Formula, Symmetry, Method, Result
ordered Mg0.4Cd0.6Se, "I-4m2, No. 119", ML-r2SCAN+rVV10 and r2SCAN, absolute value of the hydrostatic piezoelectric modulus d_h 0.00 pC/N
LaPd4In8, "I4/mmm, No. 139", ML-DFT (r2SCAN), interband part of Im ε(ω) at a photon energy of 1.25 eV 34.1
Y5ZrCa6, Cmmm, ML-DFT (r2SCAN), spectral extent of optical hyperbolicity 0.000 eV
Cr2Rh9Cu, "P4/mmm, No. 123", ML-DFT (r2SCAN), Fermi-level density of states 0.98 per eV per atom
Y4ScSe5, "I4/mmm, No. 139", ML-DFT (r2SCAN), V/N 23.3 Å³ per atom
Lu2CuGa8, "P42/nmc, No. 137", ML-DFT (r2SCAN), reflectance at 633 nm 69.1 %
LaRuHf2Si, I4mm, ML-DFT (r2SCAN), total DOS at the Fermi energy 0.74 per eV per atom
Tl2HfF6, C2/m, ML-DFT (r2SCAN), T_Debye 149 K
Al8Ru2Pt, "C2/m, No. 12", ML-DFT (r2SCAN), reflectance at 650 nm 44.7 %
Zr3PdPt2Mg2Al, "Amm2, No. 38", ML-DFT (r2SCAN), T_Debye 298 K
Na2NpN3, "C2/m, No. 12", ML-r2SCAN shifted to the HSE06 gap with spin–orbit coupling, optical absorption edge at 1 μm⁻¹ (direct transitions only) 1.83 eV
Cu3Ti2USe6, C2/m, ML-DFT (r2SCAN), saturation magnetization 0.197 T